At the ML-r²SCAN level, Sc3FeRh2 (Cmmm) shows a mass per unit volume of 6.70 g cm⁻³.

At the ML-r²SCAN level, monoclinic Y₃Ni₂Si₄ (C2/m) shows a reflectivity (550 nm) of 42.0 %.

According to ML-r2SCAN+U, monoclinic Sr₂FeNbO₆ (P2₁/c) (at 300 K) has a percentage share of four-phonon interactions in the scattering of heat-conducting phonons of 14.4.

At the ML-r²SCAN level, tetragonal Ga₃SiNiPt₃ (I4₁/amd) shows a small-sphere absorption in water over the 400–700 nm range of 16.8 μm²/μm³.

At the ML-r2SCAN+rVV10 level, rhombohedral SrSn₄Se₈ (R3̄m) shows a reflectivity (450 nm) of 29.7 %.

At the ML-r²SCAN level, rhombohedral TmLu₃Al₈ (R3m) shows a reflectivity (550 nm) of 63.5 %.

At the ML-r²SCAN level, Sc6Zn2Ga (Immm) shows a min. plasma freq. of 1.26 eV.

According to ML-r²SCAN, ScCr2B6 (P6/mmm) has a lowest plasmon excitation energy of 22.3 eV.

According to ML-r2SCAN+rVV10, amorphous Te₀.₇₈Si₀.₁₁As₀.₁₁ (remark: a learned potential made the glass) has a mean coordination of 2.4.

At the ML-r2SCAN shifted to the HSE06 gap level, TiHf3O8 (P-1) shows an index of refraction at 589 nm of 2.20.

According to ML-r²SCAN, rhombohedral Sr₃YNi₉As₂Os₂ (R3̄m) has a DOS at E_F of 0.67 per eV per atom.

According to ML-r²SCAN, tetragonal Sc₈GaC₄ (I4/m) has a reflectivity (550 nm) of 39.9 %.

At the ML-r2SCAN+rVV10 level, TaN(101̄0) [P6̄m2] covered by IrSi(010) shows a work function of IrSi minus that of TaN of -0.56 eV.

At the ML-r²SCAN level, tetragonal SnZr₄Ag (P4/mmm) shows an imaginary part of the dielectric constant due to interband transitions at 0.5 eV of 61.

According to ML-r2SCAN+U, monoclinic Ca₃Fe₂IrO₉ (C2/m) has an estimated derivative of the band gap with respect to ln V of 1.39 eV.

At the ML-r2SCAN+rVV10 level, triclinic ReHg₈As₇P₈ (P1) shows a Young's modulus of 32.4 GPa.

At the ML-r2SCAN+rVV10 level, Ru(0001) in contact with Ti-terminated Ti₂GaC(0001) (remark: this method failed a lab check) shows a contact angle of 41 degrees.

According to ML-r²SCAN, Sc2Zn2Pd11Au (P21/m) has a reflectivity (450 nm) of 55.7 %.

According to ML-r2SCAN+rVV10 with HSE06 band edges, a sulfur antisite on the aluminum site (S_{Al}) in tetragonal CdAl₂S₄ (I4̄) (remark: further charges may be stable) has a transition level ε(-/0) measured down from the CBM of 2.00 eV.

According to ML-r²SCAN, tetragonal BiIn(PO₄)₂ (I4̄) (at 300 K) has a phonon thermal conductivity of 2.51 W m⁻¹ K⁻¹.

At the ML-r²SCAN level, orthorhombic Sm₄BC₂ (Cmcm) shows a Poisson ratio of 0.282.

According to ML-r2SCAN+U shifted to the HSE06 gap, rhombohedral Bi₃RuO₆ (R3̄) has an Abbe coefficient of 9.7.

At the ML-r²SCAN level, orthorhombic Mg₂CSi (Amm2) shows a ρ × λ (worst axis) of 67 ×10⁻¹⁶ Ω m².

According to ML-r²SCAN, CaPtMnIn2 (P4/nmm) has a reflectivity (550 nm) of 59.5 %.

According to ML-r2SCAN+rVV10, orthorhombic Bi₂ScTe (Cmcm) has a small-sphere absorption in water over the 400–700 nm range of 12.4 μm²/μm³.

According to ML-DD-RSH-CAM, fluorine substituting for sulfur (F_{S}) in cubic PbS (Fm3̄m) (remark: further charges may be stable) has a donor ionization energy (0/+) of 0.00 eV.

At the ML-r²SCAN level, rhombohedral UBi₃(PO₄)₆ (R3) shows an effective mass of holes in the c direction of 11.5 m0.

At the ML-r2SCAN with HSE06 band edges level, a germanium antisite on the cadmium site (Ge_{Cd}) in tetragonal CdGeP₂ (I4̄2d) (in the growth that favours it most) (remark: further charges may be stable) shows a formation energy (charge +2, Fermi level at VBM) of -0.43 eV.

At the ML-r²SCAN level, tetragonal CaSc₃Fe₄ (P4/mmm) shows a reflectivity (450 nm) of 45.8 %.

At the ML-r²SCAN level, BaMgSe2 (Pnma) shows a vibrational free energy at 200 K of -6.9 meV/atom.

At the ML-r2SCAN+rVV10 level, Si(110) covered by Ba₃SnO(100) shows a d_min (film–substrate) of 2.71 Å.

According to ML-r²SCAN, tetragonal ordered Rb₀.₂₅Na₀.₇₅Li₃ZrO₄ (I4/m) has a phonon cutoff frequency of 751 cm-1.